YAgSe (P4/nmm) | ML-r2SCAN+rVV10 | cohesive energy 4.59 eV/atom
Co10Mo2IrPdW2 (Amm2) | ML-r²SCAN | Debye temperature θ_D 434 K
AlCo2 (Fd-3m) | ML-r²SCAN | DOS-weighted average phonon frequency ω_av 225 cm^-1
Ba3Ga2Ti4O14 (P321, no. 150) | ML-r²SCAN | elastic modulus (E) 129 GPa
amorphous W50Ag42Al8 oxide | ML-r2SCAN+rVV10 (remark: a learned potential made the glass) | average coordination number of the cations 5.28
Sr2TmTaO6 (P21/c, no. 14) | ML-r2SCAN shifted to the HSE06 gap | Abbe number 39.8
Ag2GaBS4 (I-4) | ML-r2SCAN+rVV10 | density ρ 4.74 g/cm^3
SrCa2Gd4Sb2O12 (Pnma, no. 62) | ML-r²SCAN | stiffness matrix element C11 163 GPa